Estimates from a network trained on simulations for real and hypothetical materials (not simulated directly):

Fe11Si5 (space group Pm-3m), Fe and Si on each other's sites, charge: 0
functional: ML-r²SCAN
formation energy of a pair of neighbouring anti-site defects: -0.08 eV

AuGaSn2 (space group R3m), pair of Au_Sn and Sn_Au antisite defects, charge: 0
functional: ML-r²SCAN
formation energy of a pair of neighbouring anti-site defects: 0.49 eV

CaCoGe3 (space group I4mm), pair of Co_Ge and Ge_Co antisite defects, charge: 0
functional: ML-r²SCAN
formation energy of a pair of neighbouring anti-site defects: 1.37 eV

Ni2Nb3SbO12 (space group Cmm2), pair of Nb_Sb and Sb_Nb antisite defects, charge: 0
functional: ML-r²SCAN
formation energy of a pair of neighbouring anti-site defects: -0.08 eV

Ca2AuGa (space group R3m), pair of Ga_Au and Au_Ga antisite defects, charge: 0
functional: ML-r2SCAN+rVV10
formation energy of a pair of neighbouring anti-site defects: 0.08 eV

Y3Mn4Sb4 (space group Immm), pair of Mn_Sb and Sb_Mn antisite defects, charge: 0
functional: ML-r²SCAN
formation energy of a pair of neighbouring anti-site defects: 2.47 eV

Sc3InN4 (space group P4mm), pair of Sc_In and In_Sc antisite defects, charge: 0
functional: ML-r²SCAN
formation energy of a pair of neighbouring anti-site defects: -0.37 eV

germanium(II) selenide (space group Pnma), pair of Se_Ge and Ge_Se antisite defects, charge: 0
functional: ML-r2SCAN+rVV10
formation energy of a pair of neighbouring anti-site defects: 2.98 eV

GaAl3N4 (space group Cm), Al and Ga on each other's sites, charge: 0
functional: ML-r²SCAN
formation energy of a pair of neighbouring anti-site defects: -0.14 eV

VMo2O8 (space group C2/m), V–Mo exchange defect, charge: 0
functional: ML-r²SCAN
formation energy of a pair of neighbouring anti-site defects: 0.61 eV

YInO4 (space group P2/c), In and Y on each other's sites, charge: 0
functional: ML-r²SCAN
formation energy of a pair of neighbouring anti-site defects: 1.02 eV

Rh2MnGa (space group Fm-3m), pair of Ga_Mn and Mn_Ga antisite defects, charge: 0
functional: ML-r²SCAN
formation energy of a pair of neighbouring anti-site defects: 0.49 eV